Neural-network predictions for materials that may not exist (not simulated directly)

TlBaTeI (space group R3m) | ML-r2SCAN+rVV10 | estimated bandgap energy: 2.52 eV
amorphous iron-phosphorus-tellurium (44 at.% Fe, 43 at.% P and 13 at.% Te) | ML-r²SCAN (remark: a learned potential made the glass; the modulus is about 15% above a fully relaxed glass's) | E: 88 GPa
Hf5Be6 (space group Cmmm) | ML-r²SCAN | bulk resistivity at room temperature: 43.3 μΩ·cm
PbSe (space group Fm-3m), La on Pb's site | ML-DD-RSH-CAM (remark: further charges may be stable) | (+/0) donor level above the valence band: 0.68 eV